Predictions of a model fitted to DFT for real and hypothetical materials (not calculations):

We ran ML-r2SCAN+rVV10 with HSE06 band edges on the HfSe₃(001)/Te₂O₅(001) interface and found that its barrier height for holes going from HfSe₃ to Te₂O₅ is 2.55 eV.

When the PaNiC₂ (0 0 1) surface in P4/nmm, tetragonal is calculated with ML-r2SCAN, the work function φ is 3.35 eV.

We ran ML-r2SCAN with HSE06 band edges on La on Sc's site in ScAl7Te16O44 in P1 (in the growth that favours it most) (remark: further charges may be stable) and found that its energy of defect formation with the Fermi level at the gap centre is 0.91 eV.

When Cs₂Hg₂IrO₆ in C2/m, monoclinic is calculated with ML-HSE06, the estimated energy band gap is 1.98 eV.

We ran an ML model of the study of adsorption in HSE06+D4 (starting from r2SCAN's structures) on the Ag₂CdSnTe₂Se₂ (1 0 0) surface in C2, monoclinic and found that its Cl adsorption energy (HSE06+D4) is 0.34 eV.

When CaZn₇Sn₁₆O₄₀ in Fmm2, orthorhombic is calculated with ML-r2SCAN, the me* is 0.253 mₑ.

We ran ML-HSE06 with spin–orbit coupling on a GaAs₀.₁₂₅P₀.₅₆₂₅Sb₀.₃₁₂₅/In₀.₁₂₅Ga₀.₈₇₅As₀.₉₃₇₅P₀.₀₆₂₅ heterostructure, (001) orientation, at the in-plane lattice constant of GaAs (remark: this method failed a lab check) and found that its barrier height for holes going from GaAs₀.₁₂₅P₀.₅₆₂₅Sb₀.₃₁₂₅ to In₀.₁₂₅Ga₀.₈₇₅As₀.₉₃₇₅P₀.₀₆₂₅ is 0.17 eV.

When a substitutional germanium impurity at the antimony site in RaNbSbO₆ in P3̄1c, trigonal is calculated with ML-r2SCAN with HSE06 band edges (remark: further charges may be stable), the (0/-) CTL above the VBM is 1.41 eV.

When a-La₀.₉Rh₀.₁O₁.₅ on a GaN substrate is calculated with ML-r2SCAN with hybrid band edges (remark: a learned potential made the glass; this method failed a lab check), the barrier height for electrons going from GaN to La₀.₉Rh₀.₁O₁.₅ is 1.39 eV.

We ran ML-r2SCAN on DyTiSn in P6̄2m, hexagonal and found that its ωp is 1.50 eV.

We ran ML-r2SCAN+rVV10 on monoclinic tungsten trioxide-type WO₃(1̄01) covered by Li(110) (remark: this method failed a lab check) and found that its separation work is 2.63 J/m².

When non-crystalline GeSiTeSe (atomic ratio Ge:Si:Te:Se = 26:13:20:41) is calculated with an ML model of a learned potential, the mass density (ρ) is 4.24 g/cm³.

We ran ML-r2SCAN on the CaTi₇Ag₂GeSi₆As₃ (101̄1) surface in R3m, rhombohedral and found that its surface energy γ is 1.26 J/m².

When the HgCdTe₂(001) [zincblende (100)]/BaSnO₃(110) interface is calculated with ML-r2SCAN+rVV10 with HSE06 band edges, the barrier height for holes going from HgCdTe₂ to BaSnO₃ is 2.55 eV.

We ran an ML model of a dielectric-dependent hybrid with spin–orbit coupling on a La₀.₅Bi₀.₅ScO₃/K₀.₅Na₀.₅NbO₃ heterostructure, (001) orientation, at the in-plane lattice constant of LaGaO₃ (remark: this method failed a lab check) and found that its barrier height for holes going from La₀.₅Bi₀.₅ScO₃ to K₀.₅Na₀.₅NbO₃ is 1.05 eV.

When an InGaAs (In content 93.75%)/InAsP (P content 18.75%) heterostructure, (001) orientation, at the in-plane lattice constant of InP is calculated with ML-HSE06 with spin–orbit coupling (remark: this method failed a lab check), the barrier height for electrons going from In₀.₉₃₇₅Ga₀.₀₆₂₅As to InAs₀.₈₁₂₅P₀.₁₈₇₅ is 0.09 eV.

We ran ML-r2SCAN on the (101) surface of YSn3 in I4/mmm and found that its work function φ is 4.21 eV.

When the (130) surface of Ti2SeH in Cmcm is calculated with ML-r2SCAN, the work function φ is 3.70 eV.

When amorphous Si52B25Y23 oxynitride with 71% N is calculated with ML-r2SCAN+rVV10 (remark: a learned potential made the glass), the elastic modulus (E) is 148 GPa.

When CuAuCl₂ in C2/m, monoclinic is calculated with ML-r2SCAN+rVV10, the me* is 0.60 mₑ.

When KTa0.25Nb0.75O3/BiAlO3 on SrTiO3(001) is calculated with an ML model of a dielectric-dependent hybrid with spin–orbit coupling (remark: this method failed a lab check), the barrier height for holes going from KTa₀.₂₅Nb₀.₇₅O₃ to BiAlO₃ is -0.59 eV.

We ran ML-r2SCAN on the Ca₂OsGa₃ (1 0 2) surface in P1, triclinic and found that its surface energy γ is 1.00 J/m².

When the Mg₂NiIn₃ (1 3 0) surface in Cmcm, orthorhombic is calculated with ML-r2SCAN, the work function φ is 3.93 eV.

When Ag31Cu(SO4)8Te8 in R3 is calculated with ML-r2SCAN, the orientation-averaged linear expansion coefficient α(300 K) is 14.7 10⁻⁶/K.